Estimates, from a fitted model

# ML-estimated highest zone-centre phonon frequency [meV]; ML-estimated thermal conductivity [W/m·K]; ML-estimated T_m [K]
MgGe0.6Si0.4As2 (I-42d, No. 122) 48.0, 6.4, 1125
LuMo6S8 51.9, 2.29, 1662
Hf2Ga2O7 106, 3.30, 2072
La2Pt2O7 82.1, 5.3, 1957
NaGe2HO4 209, 2.62, 887
InSi3BiTeO12 132, 2.30, 1463
NaCdCO3F 190, 2.05, 1170
FeZn0.06Cu0.94O2 84.2, 5.8, 1511